# ML estimates for real and hypothetical materials

We ran ML-r2SCAN+rVV10 on CsPbI2Cl in No. 191 and found that its valence-band hole effective mass is 0.39 m_e.

When CuCd3O4 in No. 51 is calculated with ML-r2SCAN+U, the valence-band hole effective mass is 1.42 m_e.

We ran ML-r2SCAN+rVV10 on C22H24Bi4O4Zn in No. 2 and found that its valence-band hole effective mass is 5.0 m_e.

When K12CaZnSi5O18 in No. 63 is calculated with ML-r2SCAN, the valence-band hole effective mass is 11.1 m_e.